Machine-learning estimates, not calculations

ML-predicted HSE predicts that Si on Hf's site next to W on Hf's site in HfO2 (space group Pca21) has a binding energy Eb for (Si_Hf-W_Hf)⁺ from Si_Hf⁰ + W_Hf⁺ (positive means attraction) of 0.45 eV.